Learned estimates of DFT results for materials that may not exist

Task: estimate the ML-r2SCAN meta-GGA result for ScMo4Pd5 (Pmmm).
Answer: smallest principal value of unscreened ħω_p 3.54 eV

Task: estimate the ML-r2SCAN meta-GGA result for Pd7InP2Te2 (I4/mmm).
Answer: smallest principal value of unscreened ħω_p 1.65 eV

Q: What does ML-r2SCAN meta-GGA give for BaIn2ScGa (P4/mmm)?
A: The smallest principal value of unscreened ħω_p is 2.97 eV.

Task: estimate the ML-r²SCAN+rVV10 result for Ho4SbAs2P (P2/m).
Answer: smallest principal value of unscreened ħω_p 1.86 eV

Task: estimate the ML-r2SCAN meta-GGA result for Nb2IrSr (Pmmm).
Answer: smallest principal value of unscreened ħω_p 2.30 eV

Task: estimate the ML-r2SCAN meta-GGA result for Pd3CuGe4 (Pm).
Answer: smallest principal value of unscreened ħω_p 4.49 eV

Q: What does ML-r2SCAN meta-GGA give for SrMg2Zn2Ti2 (R-3m)?
A: The smallest principal value of unscreened ħω_p is 1.46 eV.

Q: What does ML-r²SCAN+rVV10 give for Sr2GaBi3 (Pmm2)?
A: The smallest principal value of unscreened ħω_p is 3.01 eV.

Q: What does ML-r2SCAN meta-GGA give for Sc3CsRh2Ga3 (P-62m)?
A: The smallest principal value of unscreened ħω_p is 1.88 eV.

Task: estimate the ML-r2SCAN meta-GGA result for Ti2WV (P4/mmm).
Answer: smallest principal value of unscreened ħω_p 3.71 eV

Q: What does ML-r2SCAN meta-GGA give for TmCoIn (P-62m)?
A: The smallest principal value of unscreened ħω_p is 1.97 eV.

Q: What does ML-r2SCAN meta-GGA give for Ba5Rh2Ag (I4/mcm)?
A: The smallest principal value of unscreened ħω_p is 1.90 eV.

Task: estimate the ML-r2SCAN meta-GGA result for Hf8Cu8Sn3Pt (C2/m).
Answer: smallest principal value of unscreened ħω_p 1.67 eV

Task: estimate the ML-r2SCAN meta-GGA result for Ce2ZnB10 (Pbam).
Answer: smallest principal value of unscreened ħω_p 1.75 eV

Task: estimate the ML-r2SCAN meta-GGA result for Ca3Ni2Al7 (R-3m).
Answer: smallest principal value of unscreened ħω_p 3.69 eV

Q: What does ML-r2SCAN meta-GGA give for K2Na3B3 (Pmmm)?
A: The smallest principal value of unscreened ħω_p is 1.54 eV.

Task: estimate the ML-r²SCAN+rVV10 result for La5RhTe4 (Ccce).
Answer: smallest principal value of unscreened ħω_p 1.40 eV

Q: What does ML-r2SCAN meta-GGA give for NiZnAl4 (I41/amd)?
A: The smallest principal value of unscreened ħω_p is 6.77 eV.

Task: estimate the ML-r²SCAN+rVV10 result for MnSnTe (Cmmm).
Answer: smallest principal value of unscreened ħω_p 2.05 eV

Q: What does ML-r2SCAN meta-GGA give for Si2Bi3Te6Pd29 (C2/m)?
A: The smallest principal value of unscreened ħω_p is 2.03 eV.

Task: estimate the ML-r2SCAN meta-GGA result for Zr2Ru5ZnSi2 (P4/mbm).
Answer: smallest principal value of unscreened ħω_p 2.14 eV

Task: estimate the ML-r2SCAN meta-GGA result for Li3Ti3S8 (R-3m).
Answer: smallest principal value of unscreened ħω_p 1.24 eV

Task: estimate the ML-r2SCAN meta-GGA result for TiAgAl (P4/nmm).
Answer: smallest principal value of unscreened ħω_p 2.85 eV

Task: estimate the ML-r²SCAN+rVV10 result for Sn3Se (P4/mmm).
Answer: smallest principal value of unscreened ħω_p 5.40 eV

Task: estimate the ML-r2SCAN meta-GGA result for Ca2Pd4P3 (I-4m2).
Answer: smallest principal value of unscreened ħω_p 2.28 eV

Q: What does ML-r2SCAN meta-GGA give for La11Sc14Pt4Pb4 (P2_1/c)?
A: The smallest principal value of unscreened ħω_p is 1.13 eV.

Q: What does ML-r2SCAN meta-GGA give for TaCrFe2Pt6 (C2/c)?
A: The smallest principal value of unscreened ħω_p is 2.55 eV.

Q: What does ML-r2SCAN meta-GGA give for Cs2Zr4Mo2C9 (R3)?
A: The smallest principal value of unscreened ħω_p is 0.59 eV.

Q: What does ML-r²SCAN+rVV10 give for Y2GeO (Cmcm)?
A: The smallest principal value of unscreened ħω_p is 1.69 eV.

Task: estimate the ML-r2SCAN meta-GGA result for La2Rh3As2 (C2/m).
Answer: smallest principal value of unscreened ħω_p 2.20 eV

Q: What does ML-r2SCAN meta-GGA give for Cr3Fe2Ge2 (R3m)?
A: The smallest principal value of unscreened ħω_p is 1.58 eV.

Task: estimate the ML-r2SCAN meta-GGA result for ErRu2Ge (Fmm2).
Answer: smallest principal value of unscreened ħω_p 2.12 eV